Estimated by a model fitted to DFT

Crystal & Symmetry & Case & Functional & Result \\
\hline
o-hafnium(IV) oxide & Pca2$_{1}$ & Ta-B pair (TaHf–BHf) & surrogate DFT-HSE06 & complex binding energy for neutral defects (energy released on pairing) 4.06 eV \\
monoclinic gallium sesquioxide & - & O-F pair ($\mathrm{O_{i}}$–$\mathrm{F_{i}}$) & ML-predicted DFT-HSE06 & complex binding energy for ($\mathrm{F_{i}}$-$\mathrm{O_{i}}$)$^{-1}$ from $\mathrm{F_{i}}^{-1}$ + $\mathrm{O_{i}}^{0}$ (energy released on pairing) 0.53 eV \\
alpha-germanium & - & Be-Ga pair ($\mathrm{Be_{i}}$–$\mathrm{Ga_{Ge}}$) & surrogate DFT-HSE06 & complex binding energy for ($\mathrm{Ga_{Ge}}$-$\mathrm{Be_{i}}$)$^{-1}$ from $\mathrm{Ga_{Ge}}^{-1}$ + $\mathrm{Be_{i}}^{0}$ (energy released on pairing) 0.24 eV \\
4H-carborundum & P6$_{3}$mc & Si-Sb pair (SiC–SbC) & estimated DFT-HSE06 & complex binding energy for ($\mathrm{Sb_{C}}$-$\mathrm{Si_{C}}$)$^{+2}$ from $\mathrm{Sb_{C}}^{+1}$ + $\mathrm{Si_{C}}^{+1}$ (energy released on pairing) -0.03 eV \\
diamond cubic elemental silicon & - & Cr-F pair ($\mathrm{Cr_{i}}$–$\mathrm{F_{Si}}$) & surrogate DFT-HSE06 & complex binding energy for n-type limit, E$_{F}$ = E$_{c}$ (energy released on pairing) 2.03 eV \\
monoclinic zirconium(IV) oxide & - & N-Ta pair ($\mathrm{N_{i}}$–$\mathrm{Ta_{Zr}}$) & ML-estimated DFT-HSE06 & complex binding energy for ($\mathrm{Ta_{Zr}}$-$\mathrm{N_{i}}$)$^{-2}$ from $\mathrm{Ta_{Zr}}^{0}$ + $\mathrm{N_{i}}^{-2}$ (energy released on pairing) 0.35 eV \\
alpha-Al2O3 & R-3c & Nb on Al's site next to interstitial Co & surrogate DFT-HSE06 & complex binding energy for ($\mathrm{Nb_{Al}}$-$\mathrm{Co_{i}}$)$^{-3}$ from $\mathrm{Nb_{Al}}^{-2}$ + $\mathrm{Co_{i}}^{-1}$ (energy released on pairing) 1.26 eV \\
zinc-blende boron nitride & - & Ti-O pair (TiB–ON) & estimated DFT-HSE06 & complex binding energy for E$_{F}$ = E$_{v}$ + E$_{g}$/2 (energy released on pairing) 0.08 eV \\